Values estimated by a neural network for real and hypothetical materials:

With ML-r²SCAN+rVV10, we obtain for Pd-terminated PdCoO₂(0001) with a Cr(110) overlayer (remark: this method failed a lab check) a separation work of 5.32 J/m2.
With ML-HSE06, we obtain for C16H22Ta2O5 in P1 a predicted E_gap of 3.86 eV.
Calculations on monoclinic Y₂LaPtO₆ in P2₁/c, #14 with ML-r²SCAN yield a modulus of rigidity of 49 GPa.
Calculations on the (20-1) surface of RbZn2NbMoO8 in P21/c with an ML model of the study of adsorption in HSE06 (starting from r²SCAN's structures) yield an E_ads of NH₃ (HSE06) of -0.91 eV.
Calculations on a CaCd₂As₂(0001)/GaP(110) stack with ML-r²SCAN+rVV10 with HSE06 band edges yield a band offset VBM(film) − VBM(substrate) of 0.62 eV.
With ML-r²SCAN, we obtain for amorphous 92.5ZrO₂-7.5Bi₂O₃ (mol%) (remark: a learned potential made the glass) a static relative permittivity of 25.0.
Calculations on monoclinic Cs₃Ta₂Nb₂AgO₁₂ in C2/c, #15 with ML-r²SCAN yield an ion-clamped dielectric constant (r²SCAN) of 4.62.
Calculations on the Alᵢ defect in tetragonal Li₂PrAlO₄ in I4̄2m, #121 with ML-HSE06 (remark: further charges may be stable; 4f levels left out) yield a (+1/0) defect level above the top of the valence band of 5.54 eV.